Output of a DFT surrogate

Calculations on the InGaN (31.25% In)/InAlN (12.5% In) heterojunction on AlN(0001) with ML-HSE06 + SOC (remark: this method failed a lab check) yield a barrier height for holes going from In0.3125Ga0.6875N to In0.125Al0.875N of 0.91 eV.
Calculations on the In0.125Ga0.875As0.6875P0.3125/AlAsSb (12.5% Sb) heterojunction on Al0.6875Ga0.3125P(001) with ML-HSE06 + SOC (remark: this method failed a lab check) yield a barrier height for holes going from In0.125Ga0.875As0.6875P0.3125 to AlAs0.875Sb0.125 of 0.16 eV.
Calculations on the GaAs/GaAsSb (81.25% Sb) heterojunction on InP(001) with ML-HSE06 + SOC (remark: this method failed a lab check) yield a barrier height for holes going from GaAs to GaAs0.1875Sb0.8125 of -0.51 eV.
Calculations on the Ge/ZnS0.5Se0.3125Te0.1875 heterojunction on GaAs(001) with ML-HSE06 + SOC (remark: this method failed a lab check) yield a barrier height for holes going from Ge to ZnS0.5Se0.3125Te0.1875 of 1.34 eV.
With ML-HSE06 + SOC, we obtain for CdSe/Hg0.5625Mg0.4375Te on CdTe(001) (remark: this method failed a lab check) a barrier height for holes going from CdSe to Hg0.5625Mg0.4375Te of -0.43 eV.
With ML-HSE06 + SOC, we obtain for InP/Si0.625Ge0.375 on Ge(110) (remark: this method failed a lab check) a barrier height for holes going from InP to Si0.625Ge0.375 of -0.33 eV.
Calculations on the MgS/HgSSe (37.5% Se) heterojunction on GaAs(110) with ML-HSE06 + SOC (remark: this method failed a lab check) yield a barrier height for holes going from MgS to HgS0.625Se0.375 of -2.00 eV.
With ML-HSE06 + SOC, we obtain for the In0.3125Ga0.6875As0.75Sb0.25/InGaSb (6.25% In) heterojunction on GaSb(001) (remark: this method failed a lab check) a barrier height for holes going from In0.3125Ga0.6875As0.75Sb0.25 to In0.0625Ga0.9375Sb of -0.21 eV.
With ML-HSE06 + SOC, we obtain for CdS/Al0.5625Ga0.4375As0.4375Sb0.5625 on ZnSe(001) (remark: this method failed a lab check) a barrier height for holes going from CdS to Al0.5625Ga0.4375As0.4375Sb0.5625 of -1.85 eV.
With ML-HSE06 + SOC, we obtain for Hg0.6875Cd0.3125Te/MgSe on ZnTe(001) (remark: this method failed a lab check) a barrier height for holes going from Hg0.6875Cd0.3125Te to MgSe of 1.97 eV.
Calculations on the InGaSb (6.25% In)/In0.25Al0.6875Ga0.0625As heterojunction on InP(001) with ML-HSE06 + SOC (remark: this method failed a lab check) yield a barrier height for holes going from In0.0625Ga0.9375Sb to In0.25Al0.6875Ga0.0625As of 1.20 eV.
With ML-HSE06 + SOC, we obtain for the In0.875Ga0.125As0.1875P0.8125/In0.75Al0.25As0.25P0.75 heterojunction on In0.625Al0.375As(001) (remark: this method failed a lab check) a barrier height for holes going from In0.875Ga0.125As0.1875P0.8125 to In0.75Al0.25As0.25P0.75 of 0.07 eV.
Calculations on GaSb/Al0.5Ga0.5As0.5Sb0.5 on GaAs(110) with ML-HSE06 + SOC (remark: this method failed a lab check) yield a barrier height for holes going from GaSb to Al0.5Ga0.5As0.5Sb0.5 of 0.76 eV.
Calculations on the In0.125Ga0.875As0.4375P0.5625/CdS heterojunction on Ge(110) with ML-HSE06 + SOC (remark: this method failed a lab check) yield a barrier height for holes going from In0.125Ga0.875As0.4375P0.5625 to CdS of 1.11 eV.
Calculations on the AlAsP (6.25% P)/InGaAs (12.5% In) heterojunction on In0.75Ga0.25P(001) with ML-HSE06 + SOC (remark: this method failed a lab check) yield a barrier height for holes going from AlAs0.9375P0.0625 to In0.125Ga0.875As of -0.56 eV.
With ML-HSE06 + SOC, we obtain for the In0.875Al0.125As0.4375Sb0.5625/In0.4375Al0.3125Ga0.25As0.875Sb0.125 heterojunction on In0.875Al0.125As(001) (remark: this method failed a lab check) a barrier height for holes going from In0.875Al0.125As0.4375Sb0.5625 to In0.4375Al0.3125Ga0.25As0.875Sb0.125 of 0.47 eV.